Values estimated by a neural network for possibly hypothetical materials (not simulated directly):

crystal	theory	remark	work of separation W_sep [J m⁻²]
film of hexagonal chromium antimonide (101̄0) on tetragonal magnesium fluoride (100)	ML-r2SCAN+rVV10	this method failed a lab check	0.25
Fm-3m TbAs(100) on Ia-3 Mg3P2(110)	ML-r2SCAN+rVV10	this method failed a lab check	0.84
film of hexagonal Nb₃Se₄(101̄0) on M-fergusonite praseodymium niobate (010)	ML-r2SCAN+rVV10	this method failed a lab check	0.97
film of hexagonal nickel antimonide (0001) on tetragonal barium titanate (100)	ML-r2SCAN+rVV10	this method failed a lab check	1.95
film of tetragonal barium tungstate (001) on B1 potassium fluoride (100)	ML-r2SCAN+rVV10	this method failed a lab check	0.47
film of tetragonal Hf₃Si₂(100) on silica(110) [I4̄2d]	ML-r2SCAN+rVV10	this method failed a lab check	2.53
Im-3m Li(110) on Fm-3m NaBr(100)	ML-r2SCAN+rVV10	this method failed a lab check	0.23
film of cubic rubidium iodide (100) on orthorhombic BaSiN₂(010)	ML-r2SCAN+rVV10	this method failed a lab check	0.33
Pm-3m SrHg(100) on P-4m2 InGaAs2(100) [zincblende (110)], fit 4	ML-r2SCAN+rVV10	this method failed a lab check	1.35
film of 3C-Ag(111) on hexagonal palladium monotelluride (101̄0)	ML-r2SCAN+rVV10	this method failed a lab check	1.40
P4/nmm LaOBr(001) on C2/m As2Te3(100)	ML-r2SCAN+rVV10	this method failed a lab check	0.19
film of monoclinic Ga₄GeO₈(201) on cubic sodium chloride (100)	ML-r2SCAN+rVV10	this method failed a lab check	0.37